Calculated results with some random noise added

- monoclinic HfO2 (P2_1/c), C_O-Nb_Hf complex: approximate HSE06 (remark: C_O–Nb_Hf(+7) may not be converged; the host may rearrange around C_O(+6); C_O(+6) may not be converged) E_b (> 0 is attractive) for (C_O–Nb_Hf)^{7+} formed from C_O^{6+} + Nb_Hf^{+} -1.2 eV
- wurtzite GaN (P63mc), Li on Ga's site next to Mn on Ga's site: approximate HSE06 E_b (> 0 is attractive) for neutral pair from neutral constituents 1.66 eV
- 4H-SiC, Mg_Si-V_Si complex: approximate HSE06 (remark: Mg_Si–v_Si(0) can rearrange into a lower defect; Mg_Si–v_Si can rearrange into a lower defect; v_Si can rearrange into a lower defect) E_b (> 0 is attractive) for neutral pair from neutral constituents 1.7 eV
- tetragonal SrTiO3 (I4/mcm), F on O's site next to interstitial H: approximate HSE06 (remark: sensitive to the host's soft mode; the perfect host can distort, which the reference lacks) E_b (> 0 is attractive) for Fermi energy at the conduction band edge -0.05 eV